InP/AlAs₁₋ₓSbₓ (x = 0.125) heterostructure, coherently strained to (110)-oriented InP by ML-HSE06 + spin-orbit coupling (remark: this method failed a lab check) → conduction band offset of AlAs₀.₈₇₅Sb₀.₁₂₅ with respect to InP 0.48 eV
In₀.₂₅Al₀.₅₆₂₅Ga₀.₁₈₇₅P/InₓGa₁₋ₓAs (x = 0.0625) heterostructure, coherently strained to (001)-oriented In₀.₂₅Ga₀.₇₅P by ML-HSE06 + spin-orbit coupling (remark: this method failed a lab check) → conduction band offset of In₀.₀₆₂₅Ga₀.₉₃₇₅As with respect to In₀.₂₅Al₀.₅₆₂₅Ga₀.₁₈₇₅P 0.01 eV
AlAs₁₋ₓSbₓ (x = 0.6875)/In₀.₇₅Ga₀.₂₅As₀.₁₂₅P₀.₈₇₅ heterostructure, coherently strained to (001)-oriented GaAs by ML-HSE06 + spin-orbit coupling (remark: this method failed a lab check) → conduction band offset of In₀.₇₅Ga₀.₂₅As₀.₁₂₅P₀.₈₇₅ with respect to AlAs₀.₃₁₂₅Sb₀.₆₈₇₅ -0.12 eV
Si₀.₇₈₁₂₅Ge₀.₁₅₆₂₅Sn₀.₀₆₂₅/Si₁₋ₓGeₓ (x = 0.375) heterostructure, coherently strained to (001)-oriented Si₀.₇₅Ge₀.₂₅ by ML-HSE06 + spin-orbit coupling (remark: this method failed a lab check) → conduction band offset of Si₀.₆₂₅Ge₀.₃₇₅ with respect to Si₀.₇₈₁₂₅Ge₀.₁₅₆₂₅Sn₀.₀₆₂₅ 0.09 eV